At the ML-r2SCAN level, Pt2YZn (No. 62) shows an ε2^inter(2 eV) of 21.3.

At the ML-r2SCAN level, BaSr3Ga6Pd8 (Cmce) shows an ε2^inter(2 eV) of 12.0.

According to ML-r2SCAN, CuTa2W (No. 123) has an ε2^inter(2 eV) of 25.7.

According to ML-r2SCAN, Al6S2Y (No. 191) has an ε2^inter(2 eV) of 25.8.

According to ML-r2SCAN, DyN2Zr3 (No. 14) has an ε2^inter(2 eV) of 12.8.

At the ML-r2SCAN level, Hf2Ru2Zn (No. 150) shows an ε2^inter(2 eV) of 24.2.

According to ML-r2SCAN, InRh2 (No. 62) has an ε2^inter(2 eV) of 23.0.

According to ML-r2SCAN, Rh4Zn3 (No. 148) has an ε2^inter(2 eV) of 24.5.

According to ML-r2SCAN, O3Pt3RuSn2 (No. 62) has an ε2^inter(2 eV) of 14.7.

According to ML-r2SCAN, Ga2NiYb (No. 63) has an ε2^inter(2 eV) of 16.1.

At the ML-r2SCAN level, Bi6RuO12 (R-3) shows an ε2^inter(2 eV) of 3.07.

At the ML-r2SCAN level, Al2Au6Ga (No. 15) shows an ε2^inter(2 eV) of 18.2.

According to ML-r2SCAN, YPdAl3 (Pnma) has an ε2^inter(2 eV) of 18.7.

At the ML-r2SCAN level, B6Co21Tc2 (No. 123) shows an ε2^inter(2 eV) of 27.4.

According to ML-r2SCAN, O3Sc2Sr (No. 71) has an ε2^inter(2 eV) of 3.72.

According to ML-r2SCAN+rVV10, Bi2Ca3PdZn3 (No. 189) has an ε2^inter(2 eV) of 18.8.